# Values estimated by a neural network for known or invented materials (not calculations)

ML-r²SCAN predicts that a Zn3Hf electrode on Al2O3, with 7 interfacial O atoms per nm² (remark: a learned potential made the glass; this method failed a lab check) has a metal gate effective work function of 4.42 eV.
ML-r²SCAN gives Ag alloyed with F (T = 600 K) a Gibbs free energy of grain boundary segregation of -0.61 eV.
ML-r2SCAN+rVV10 gives Ag1 Cl12 Ir2 K4 Li1 in #4 a predicted VBM–CBM gap of 1.86 eV.
ML-r²SCAN predicts that SiO2/HfO2 (amorphous, dipole layer: Ta oxide) (remark: a learned potential made the glass; this method failed a lab check; the HfO2 is largely crystalline) has a ΔVT of -0.220 V.
ML-r²SCAN predicts that amorphous Zr59Co28Ta13 (remark: a learned potential made the glass) has a mass density of 8.32 g cm⁻³.
ML-r2SCAN+rVV10 with HSE06 band edges gives Pnma MoGe2(001) on Fm-3m ZrO2(111) (remark: this method failed a lab check) an n-type barrier height of 1.30 eV.
ML-r2SCAN+rVV10 gives monolayer MoSi2N4 on VN(100) an unrelaxed W_sep of 0.44 J/m².
ML-r2SCAN, quasi-harmonic to first order predicts that Hf1 O4 Sc1 Sn2 in #223 has an average linear CTE at 300 K (r2SCAN) of 7.9 ppm/K.